Machine-learning estimates, not calculations

According to ML-predicted r2SCAN, the C_Ti-V_Ti pair in C54 TiSi2 has a migration energy of 3.88 eV.

At the ML-estimated r2SCAN level, migration of interstitial Cr in Cu2O (Pn-3m) (cuprite, charge +3) shows an energy barrier for diffusion (excluding formation) of 0.83 eV.

At the surrogate r2SCAN level, B_Zn–V_Zn pair in charge state -1 in ZnO (wurtzite) shows a migration barrier of 2.01 eV.

At the ML-estimated r2SCAN level, Ta on interstitial sites in charge state 0 in zinc-blende AlAs shows an energy barrier for diffusion (excluding formation) of 1.9 eV.

At the estimated r2SCAN level, interstitial copper diffusion in HfO2 (Pca21) (polar orthorhombic, charge 0) shows an activation energy for migration of 1.24 eV.

At the surrogate r2SCAN level, the -3 state of the Ga_In-V_In pair in In2O3 (bixbyite) shows a migration barrier of 2.13 eV.

According to ML-estimated r2SCAN, Cr migration by the interstitial mechanism in InP (F-43m) (zinc-blende, charge +2) has a diffusion barrier of 1.01 eV.

At the ML-HSE06 level, interstitial W [0] in θ-Al2O3 shows a migration enthalpy of 0.83 eV.

According to ML-r2SCAN, Au(i)^-1 in Si (Fd-3m) (diamond-cubic) has an activation energy for migration of 0.5 eV.

According to ML-estimated r2SCAN, interstitially diffusing Ge carrying total charge 0 in wurtzite BeO has a hopping barrier for long-range diffusion of 1.04 eV.

At the surrogate HSE06 level, S hopping via vacancies in SiC (F-43m) (3C, on C's site, paired with a vacancy of C, charge +1) shows an energy barrier for diffusion (excluding formation) of 4.73 eV.

At the ML-HSE06 level, Sb_i in the +3 charge state in ZrO2 (monoclinic) shows a migration barrier of 2.34 eV.

According to ML-r2SCAN, the -2 state of Y-site C with an adjacent Y vacancy in rhombohedral YOF has a migration energy of 2.84 eV.

According to ML-HSE06, interstitial Cu diffusion in Sc2O3 (Ia-3) (bixbyite, charge +1) has a rate-limiting migration barrier of 0.89 eV.

At the ML-r2SCAN level, S_Zr + V_Zr complex in ZrN (Fm-3m) (rock-salt) shows a migration barrier of 3.16 eV.

According to ML-estimated r2SCAN, Zr(i), q = +2 in LiTaO3 (rhombohedral) has an activation energy for migration of 2.25 eV.

At the ML-r2SCAN level, the -3 state of the La_Ga–V_Ga complex in Ga2O3 (β-phase) shows a migration enthalpy of 2.31 eV.

According to estimated r2SCAN, Cu-site Sr with an adjacent Cu vacancy in Cu (Fm-3m) (fcc) has a long-range migration barrier of 1.33 eV.

At the surrogate r2SCAN level, interstitial Mo in the +4 charge state in zinc-blende ZnS shows a hopping barrier for long-range diffusion of 1.44 eV.

According to ML-estimated r2SCAN, interstitially diffusing Fe in the +2 charge state in β-Si3N4 has a migration barrier of 0.35 eV.

At the surrogate r2SCAN level, P on the Ru site paired with a Ru vacancy in Ru (hcp) shows a hopping barrier for long-range diffusion of 1.69 eV.

According to ML-estimated r2SCAN, the +1 state of Re(i) in BN (P63/mmc) (hexagonal) has an activation energy for migration of 0.57 eV.

At the estimated HSE06 level, Bi hopping via vacancies in C (Fd-3m) (diamond-cubic, on C's site, paired with a vacancy of C, charge +1) shows a diffusion barrier of 10.71 eV.

At the estimated r2SCAN level, interstitially diffusing Hf in charge state +4 in Y2O3 (Ia-3) (bixbyite) shows a migration barrier of 2.05 eV.